Surrogate-model predictions

When Fe on Hf's site next to Si on Hf's site in HfO2 [Pca21] is calculated with ML-estimated HSE06 (remark: shallow levels aren't counted), the (2+/1+) CTL above the VBM is 0.69 eV.
We ran ML-estimated HSE06 on the (Zn_In + Sc_In) complex in bixbyite diindium trioxide and found that its E_bind for Fermi level at the host's own trapped hole's level (> 0 is attractive) is 0.14 eV.
We ran estimated HSE06 on vacancy-mediated Ni diffusion on the Si sublattice in 4H-carborundum (q=0) and found that its migration barrier is 4.58 eV.
When the (Ge_Sn + F_O) complex in rutile tin(IV) oxide [P4_2/mnm] is calculated with estimated HSE06, the E_bind for neutral pair from neutral constituents (> 0 is attractive) is 0.16 eV.